Estimates, from a fitted model

For each compound: ML-estimated electrical resistivity [μΩ cm]; ML-estimated formation enthalpy [eV/at.]; ML-estimated volume per atom [Å³]
HoFeSi3 (P63/mmc, no. 194): 77 -0.56 15.68
GdNi3C: 111 -0.37 12.70
NdVSb3: 101 -0.65 24.1
FeSb: 265 -0.08 17.70
VIn3: 90 0.02 20.7
ScSb3 (Pm-3m, no. 221): 41.9 -0.52 25.4
GdPd6Ge6: 80 -0.59 16.44
FeAgAs: 206 -0.03 15.91
In2Mo9Se11: 249 -0.53 21.9
Tl2Rh9S11: 173 -0.51 17.03
LaSr0.93Sb1.25As0.75: 133 -1.31 31.6
GdGe3B: 67 -0.44 17.46
YIn3Pd2: 32.0 -0.72 20.4